Properties predicted by machine learning for real and hypothetical materials (not simulated directly)

When amorphous S77Se13Al10 is calculated with ML-r2SCAN (remark: a learned potential made the glass), the static dielectric constant is 5.61.
When amorphous Mg41Si33Y26 oxynitride with 50% N is calculated with ML-r2SCAN (remark: a learned potential made the glass), the static dielectric constant is 13.1.
When amorphous ZnO-GeO2-La2O3 (25.9 mol% GeO2 and 8.1 mol% La2O3, balance ZnO) is calculated with ML-r2SCAN (remark: a learned potential made the glass), the static dielectric constant is 13.9.
When amorphous Ta2O5/PbO-doped TiO2 (12.4 mol% Ta2O5 and 6.7 mol% PbO) is calculated with ML-r2SCAN (remark: a learned potential made the glass), the static dielectric constant is 28.4.
We ran ML-r2SCAN on amorphous Si36B36Ti28 oxide (remark: a learned potential made the glass) and found that its static dielectric constant is 6.28.
We ran ML-r2SCAN on amorphous Ga2O3-Al2O3-ZnO (32.5 mol% Al2O3 and 29.1 mol% ZnO, balance Ga2O3) (remark: a learned potential made the glass) and found that its static dielectric constant is 10.3.
When amorphous S58Se28As14 is calculated with ML-r2SCAN (remark: a learned potential made the glass), the static dielectric constant is 6.56.
When amorphous Si0.81B0.19O1.16N0.5 is calculated with ML-r2SCAN (remark: a learned potential made the glass), the static dielectric constant is 4.75.
We ran ML-r2SCAN on amorphous Sb12Ge7Se42S39 (remark: a learned potential made the glass) and found that its static dielectric constant is 9.9.
When amorphous SiO2-TiO2-B2O3-ZrO2 (30.6 mol% TiO2, 14.2 mol% ZrO2 and 9.3 mol% B2O3, balance SiO2) is calculated with ML-r2SCAN (remark: a learned potential made the glass), the static dielectric constant is 8.3.
We ran ML-r2SCAN on amorphous SiO2-La2O3-Al2O3 (15.7 mol% La2O3 and 15 mol% Al2O3, balance SiO2) (remark: a learned potential made the glass) and found that its static dielectric constant is 9.2.
When amorphous Ga2O3-MgO-ZnO (34 mol% MgO and 30.7 mol% Ga2O3, balance ZnO) is calculated with ML-r2SCAN (remark: a learned potential made the glass), the static dielectric constant is 11.2.
We ran ML-r2SCAN on amorphous Al0.65Hf0.18La0.17O0.85N0.5 (remark: a learned potential made the glass) and found that its static dielectric constant is 14.9.
We ran ML-r2SCAN on amorphous Ag72As16Ge8Ga4 (remark: a learned potential made the glass) and found that its static dielectric constant is 20.5.
We ran ML-r2SCAN on amorphous Ta2O5-GeO2-Al2O3 (30.7 mol% Ta2O5 and 15.3 mol% Al2O3, balance GeO2) (remark: a learned potential made the glass) and found that its static dielectric constant is 10.5.
When amorphous Sn41In39W20 oxide is calculated with ML-r2SCAN (remark: a learned potential made the glass), the static dielectric constant is 15.3.
When amorphous Al0.51Sc0.25Zr0.24O1.12N0.33 is calculated with ML-r2SCAN (remark: a learned potential made the glass), the static dielectric constant is 16.2.
When amorphous Ta40Sn32Si28 oxide is calculated with ML-r2SCAN (remark: a learned potential made the glass), the static dielectric constant is 11.3.
We ran ML-r2SCAN on amorphous Ge0.48Si0.27Zr0.25O2 (remark: a learned potential made the glass) and found that its static dielectric constant is 7.8.
When amorphous Ba63B37 oxide is calculated with ML-r2SCAN (remark: a learned potential made the glass), the static dielectric constant is 12.9.
We ran ML-r2SCAN on amorphous Ge21In13Se66 (remark: a learned potential made the glass) and found that its static dielectric constant is 11.3.
When amorphous Sn79Hf21 oxide is calculated with ML-r2SCAN (remark: a learned potential made the glass), the static dielectric constant is 15.4.
We ran ML-r2SCAN on amorphous Ga2O3-TiO2-GeO2 (33.3 mol% Ga2O3 and 12 mol% GeO2, balance TiO2) (remark: a learned potential made the glass) and found that its static dielectric constant is 16.0.
We ran ML-r2SCAN on amorphous Bi2O3/Nb2O5-doped TiO2 (7.4 mol% Bi2O3 and 6.2 mol% Nb2O5) (remark: a learned potential made the glass) and found that its static dielectric constant is 32.2.